# ML estimates for real and hypothetical materials

With ML-r²SCAN+rVV10, we obtain for Al2 As4 Mg1 Si1 (space group Pmc21) a shear modulus of 36.5 GPa.

Calculations on Ac1 Se3 Ta2(100) (space group P4/mmm) with an ML model of the study of adsorption in HSE06+D4 (starting from r²SCAN's structures) yield a ΔE_ads(CO) at the HSE06-D4 level of -2.37 eV.

With ML-r²SCAN+U, we obtain for I1 K1 Mn1 O2 (space group P-1) (absolute temperature 300 K) a kL (no isotope scattering) of 2.01 W/(m·K).

Calculations on amorphous Mg87Si11Ti2 oxide with ML-DFT-HSE06 (remark: a learned potential made the glass) yield a predicted band gap including tail states of 4.57 eV.

Calculations on Ac2MnFeO6 (space group Cmmm) (at 300 K) with ML-r²SCAN+U yield a kL (no isotope scattering) of 3.7 W/(m·K).

With ML-DFT-HSE06, we obtain for the (110) surface of calcium sulfide (CaS) (space group Fm-3m) (from the bulk band edges) an ionization potential of 5.44 eV.

With ML-DFT-HSE06, we obtain for F1 La1 N1 (space group C2/m) a predicted bandgap of 2.02 eV.

Calculations on amorphous Si36.5Mg2.3O33N28.2 with ML-r²SCAN+rVV10 (remark: a learned potential made the glass) yield a density (d) of 2.72 g/cm³.

Calculations on Te on Sb's site in SrAl2Sb2O7 (space group R32) with ML-DFT-HSE06 (remark: further charges may be stable) yield a (0/1+) thermodynamic transition level above the valence band edge of 3.32 eV.

Calculations on the Ir host with In solute at T = 750 K with ML-DFT-r2SCAN yield an intergranular segregation free energy of -0.78 eV.

With ML-DFT-r2SCAN, we obtain for the (110) surface of GeIr (space group P4/mmm) a vacuum work function of 4.77 eV.

Calculations on the interchange of one F atom and one O atom in As1 Cd2 F1 O4 (space group C2/c) (charge: 0) with ML-DFT-r2SCAN yield a defect formation energy E_form of a closely spaced antisite pair of 1.52 eV.

Calculations on Fddd TiSi2(111) on P2/c YTaO4(001) with ML-r²SCAN+rVV10 (remark: this method failed a lab check) yield a work of separation of 0.84 J m-2.

Calculations on Cl on O's site in Mg2B2O5 (space group P-1) with ML-r²SCAN with HSE06 band edges (remark: further charges may be stable) yield a (1-/0) thermodynamic transition level above the valence band edge of 5.03 eV.

With ML-r²SCAN+rVV10 with HSE06 band edges, we obtain for a film of enargite-type copper selenophosphate (010) on chalcopyrite-type CuPN2(110) a valence band lineup (Cu3PSe4 measured from CuPN2) of 0.73 eV.

With ML-r²SCAN+U and HSE06, we obtain for La3 O10 S1 Ti2 (space group P1) an εs of 22.6.

Calculations on Y3Fe4P4 (space group Immm) with ML-DFT-r2SCAN yield a predicted bandgap of 0.00 eV.

Calculations on Gd12Nb3AsO28 (space group C2/m) with ML-DFT-r2SCAN (remark: without LO-TO splitting) yield a highest phonon wavenumber at q = 0 (without LO–TO splitting) of 796 cm^-1.

Calculations on LiSrTeI (space group R-3m) with ML-r²SCAN+rVV10 yield an average electron effective mass of 0.57 mₑ.

With ML-r²SCAN, quasi-harmonic to first order, we obtain for Cr3 Sc1 V3 Zn23 (space group Pm-3m) an αV/3 at 300 K (r2SCAN) of 16.8 ×10⁻⁶ K⁻¹.

With ML-r²SCAN+rVV10, we obtain for defect chalcopyrite HgAl2S4 an effective mass of holes of 2.13 mₑ.

Calculations on amorphous SiB9C6.667 (2.475 g/cm3) with ML-DFT-r2SCAN (remark: a learned potential made the glass) yield a static dielectric constant of 13.9.

Calculations on Ir2 Rh1 Si1 (space group P63/mmc) with ML-DFT-r2SCAN yield an E_f of -0.39 eV atom⁻¹.

Calculations on C1 N1 Ti2(001) (space group P4/nmm) with ML-DFT-r2SCAN yield a vacuum work function of 2.94 eV.